# Learned estimates of DFT results for real and hypothetical materials (not first-principles results)

* Ta2Nb3Ga2O14 in P63: ML-HSE06 hybrid DFT electronic permittivity 5.7
* YNi₂Ga in Fm3̄m: ML-DFT (PBEsol) bulk modulus 125 GPa
* PtSeO in P3m1: ML-r²SCAN+D4 mean lattice thermal conductivity with one isotope of each element at 300 K by the Boltzmann equation in r2SCAN 58 W/(m K)
* DyNi₅P₂ in Immm: ML-DFT (PBEsol) shear modulus 82 GPa
* BaSb₄O₆ in P4/mmm: ML-r2SCAN meta-GGA phonon-limited resistivity at 300 K 49 μΩ cm
* CsPbPuCl₆ in C2: ML-HSE06 hybrid DFT estimated band gap 3.6 eV
* Ba₃CaHf₄P₈O₃₂ in P2₁, neutral hafnium vacancy defect (VHf), Hf-rich: ML-r2SCAN meta-GGA formation energy 16.5 eV
* In₀.₅₆₂₅Ga₀.₄₃₇₅As₀.₁₂₅P₀.₈₇₅/AlAs₀.₅₆₂₅Sb₀.₄₃₇₅ interface on a (001) GaAs substrate: ML-HSE06 + spin-orbit coupling (remark: this method failed a lab check) hole barrier from the first layer into the second -0.5 eV
* monolayer MoSSe (S side down) on Ti(10-11): ML-r²SCAN+rVV10 with HSE06 band edges (remark: this method failed a lab check) electron barrier 1.0 eV
* amorphous Co54Al34Si12 oxide: ML-r2SCAN meta-GGA (remark: a learned potential made the glass) estimated gap with tail states 2.9 eV
* film of a-Zr₀.₉Si₀.₁O₂ on Si: ML-r²SCAN with hybrid band edges (remark: a learned potential made the glass; this method failed a lab check) electron barrier 1.2 eV
* TaFe₂Pt₅ in Fmm2: ML-r2SCAN meta-GGA estimated band gap 0.0 eV
* Ca₂GaSbO₆ in I4/m, carbon substituting for oxygen (CO): ML-r²SCAN with HSE06 band edges (remark: further charges may be stable) transition level above valence band (0/-1) 3.2 eV
* Bi₄Zr₃O₁₂ (111) surface in P1̄: ML-r2SCAN meta-GGA ionization energy 5.7 eV
* ZnGa₂O₂ in Cmc2₁: ML-r2SCAN meta-GGA estimated band gap 0.0 eV
* Pt₂Ge₃ (100) contact on HfSiO₄ (100): ML-r²SCAN+rVV10 with HSE06 band edges (remark: this method failed a lab check) electron barrier 2.8 eV
* Mn₂GeSe₄ in Pnma, for T = 300 K: ML-r2SCAN meta-GGA isotopically pure lattice thermal conductivity 1.6 W/(m K)
* BeSiAs₂ in I4̄2d, aluminum substituting for beryllium (AlBe): ML-HSE06 hybrid DFT (remark: further charges may be stable) transition level above valence band (+1/0) 1.6 eV
* a-(In₂O₃)₀.₃₆₁(WO₃)₀.₂₇₂(SnO₂)₀.₂₁₈(ZnO)₀.₁₅: ML-r²SCAN+rVV10 (remark: a learned potential made the glass) Young's modulus 94 GPa
* 1L HfSe₂/Ga (010): ML-r²SCAN+rVV10 unrelaxed work of separation 0.6 J/m²
* Ba₂CoSO₆ in P2₁/c: ML-HSE06, on the structure from r²SCAN+U electronic permittivity 3.5
* amorphous Co89Mo11 oxide: ML-r²SCAN with HSE06's shift (remark: a learned potential made the glass; this method failed a lab check) estimated Tauc gap 3.6 eV
* AlGaAs₂ (110) covered by Ta₅Si₃: ML-r2SCAN meta-GGA interface energy 1.5 J/m²
* YNi₂Zn₂C in P4/mmm: ML-r2SCAN meta-GGA plasma frequency 4.3 eV
* a-La₀.₅₃Hf₀.₄₃Zr₀.₀₄O₁.₄₈₇N₀.₁₆₅: ML-r²SCAN+rVV10 (remark: a learned potential made the glass) Young's modulus 101 GPa
* Ba₃Al₂ in Cmmm: ML-r2SCAN meta-GGA formation energy -0.2 eV/atom
* AlTc₂Ga (110) surface in Fm3̄m: ML-RPBE adsorption energy of O by RPBE -0.4 eV
* SnNF in F222: ML-r2SCAN meta-GGA electronic permittivity by r2SCAN 4.0
* K₂Li₂HfO₄ (001) surface in Cmce: ML-r2SCAN meta-GGA ionization energy 4.4 eV
* amorphous SiO₂/HfO₂ with a mixed-oxide dipole layer (75% Ba, 25% Pb): ML-r2SCAN meta-GGA (remark: a learned potential made the glass; this method failed a lab check; the HfO2 is largely crystalline) threshold shift -1.32 V
* Na₃In₃Sn in C2/m: ML-r2SCAN meta-GGA plasma frequency 3.1 eV
* K₂Rh₂NpS₆ in Cm: ML-r2SCAN meta-GGA hole mass 8 m_e